- a-Al$_{2}$O$_{3}$ covered by crystalline IrPt, interfacial oxygen 2 nm⁻²: ML-DFT (r2SCAN) (remark: a learned potential made the glass; this method failed a lab check) effective metal work function 5.81 eV
- a-Al$_{2}$O$_{3}$ covered by CaIr, interfacial oxygen 4.5 nm⁻²: ML-DFT (r2SCAN) (remark: a learned potential made the glass; this method failed a lab check) effective metal work function 3.47 eV